Surrogate-model predictions

Crystal  Functional  Work of separation [J/m²]
TaS2(0001) [P63/mmc] deposited on YGe(010) [Cmcm]  surrogate r2SCAN+rVV10  2.29